Values estimated by a neural network for known or invented materials (not simulated directly)

When Rb2Se(110) on Zn2V2O7(021) is calculated with ML-r²SCAN+rVV10, the minimum interfacial distance is 2.40 Å. When P42/mnm SnO2(100) on Fm-3m Xe(100) is calculated with ML-r²SCAN+rVV10, the minimum interfacial distance is 3.38 Å. When GeSe(001) on Cu3VSe4(110) is calculated with ML-r²SCAN+rVV10, the minimum interfacial distance is 2.30 Å. When Co2FeSi(110) on RbLaS2(0001) is calculated with ML-r²SCAN+rVV10, the minimum interfacial distance is 3.37 Å. When tetragonal HfO2(001) on AlInN2(010) [wurtzite (10-10)] is calculated with ML-r²SCAN+rVV10, the minimum interfacial distance is 2.10 Å. When AlB2(10-11) on Zr2N2S(0001) is calculated with ML-r²SCAN+rVV10, the minimum interfacial distance is 1.59 Å. When BP(110) on Sr4P2O(001) is calculated with ML-r²SCAN+rVV10, the minimum interfacial distance is 2.40 Å. When P63mc CdS(10-10) on P-3m1 Ce2N2Se(01-11) is calculated with ML-r²SCAN+rVV10, the minimum interfacial distance is 2.26 Å. When PrOBr(001) on SrTiO3(100) is calculated with ML-r²SCAN+rVV10, the minimum interfacial distance is 2.93 Å. We ran ML-r²SCAN+rVV10 on Fd-3m Mg2GeO4(110) on Cmcm VB(010), fit 3 and found that its minimum interfacial distance is 1.85 Å. When F-43m ZnSe(110) on Fm-3m AgCl(110) is calculated with ML-r²SCAN+rVV10, the minimum interfacial distance is 2.37 Å. When Ru7B3(10-10) on InP(100) is calculated with ML-r²SCAN+rVV10, the minimum interfacial distance is 2.13 Å. We ran ML-r²SCAN+rVV10 on Ta2N(10-10) on AlGaAs2(100) [zincblende (110)], lattice match 2 and found that its minimum interfacial distance is 2.20 Å. We ran ML-r²SCAN+rVV10 on Rb2SnCl6(111) on PbI2(0001) [4H polytype] and found that its minimum interfacial distance is 3.78 Å. We ran ML-r²SCAN+rVV10 on Nb4O5(100) on InSe(0001) [P63/mmc] and found that its minimum interfacial distance is 2.54 Å. We ran ML-r²SCAN+rVV10 on CaO2(001) on Sb2Se3(100) and found that its minimum interfacial distance is 2.83 Å. When SrTiO3(110) on hexagonal CdS(11-20) is calculated with ML-r²SCAN+rVV10, the minimum interfacial distance is 2.27 Å. When Ir(110) on TiPtSn(100) is calculated with ML-r²SCAN+rVV10, the minimum interfacial distance is 2.54 Å. When LiCl(100) on TmOI(001), lattice match 2 is calculated with ML-r²SCAN+rVV10, the minimum interfacial distance is 3.56 Å. When Ca(111) on NiGe(001) is calculated with ML-r²SCAN+rVV10, the minimum interfacial distance is 2.77 Å. When Fm-3m Rh(100) on R-3m NaInSe2(10-14) is calculated with ML-r²SCAN+rVV10, the minimum interfacial distance is 2.47 Å. We ran ML-r²SCAN+rVV10 on ZrS3(001) on SrBi2Ta2O9(100) and found that its minimum interfacial distance is 2.96 Å. When Na3Sb(10-11) on ScAl3N4(010) [wurtzite (11-20)], lattice match 2 is calculated with ML-r²SCAN+rVV10, the minimum interfacial distance is 2.28 Å. We ran ML-r²SCAN+rVV10 on Pnma CaTiO3(010) on P4/nmm CaHCl(001) and found that its minimum interfacial distance is 2.79 Å.